Neural-network predictions for possibly hypothetical materials

BAlN<sub>2</sub> [Pmc2<sub>1</sub>], Al and B on each other's sites, charge: 0 by ML-DFT-r2SCAN → energy to exchange two nearby atoms 0.05 eV
Zr5CoSb3 [P63/mcm] by ML-DFT-r2SCAN → formation energy -0.73 eV per atom
ZnGa6Co3W [P3m1], (01-11) surface by ML-DFT-PBEsol → surface energy 1.49 J/m²
R-3 CaSnF6(01-12) on Fm-3m PbS(100) by ML-r²SCAN+rVV10 with HSE06 band edges → valence offset (film less substrate) -6.73 eV